Ca2ZrRh4As3 [P-4m2]; ML-DFT (r2SCAN); reflectance trough wavelength: 609 nm